Cr2TiNiO6 in #146, at 300 K / ML-r2SCAN+U / isotopically pure lattice thermal conductivity: 19.2 W/(m K)
ScLaSr3Se6 in #33, at 300 K / ML-r2SCAN+rVV10 / isotopically pure lattice thermal conductivity: 1.32 W/(m K)